Estimates only: a machine-learned model predicted what each named method would give, and no value below is a calculation or measurement. Some random noise has been added.

For silicon at the nitrogen position paired with bismuth at the boron position (Si_N–Bi_B) in zincblende BN, the ML-predicted HSE06 pairing energy (energy cost of separating the pair) for neutral pair from neutral constituents is 4.9 eV.
Going by ML-predicted r2SCAN, the best-site segregation energy (interface minus semiconductor interior) for zinc occupying one Si site at the interface between YB2 and Si(100) (remark: an idealized interface) should be -1.7 eV.
[ML-predicted HSE06] The binding energy (positive if they attract) (between neutral defects) for Fe on Ge's site next to Nb on Ge's site in zinc-blende SiGe (F-43m, an ordered alloy) is 1.4 eV.
For reference, the ML-predicted HSE06 complex binding energy for neutral pair from neutral constituents (energy released on pairing) for the (As(Si) + Mn(Si)) complex in Si-I is 2.04 eV.
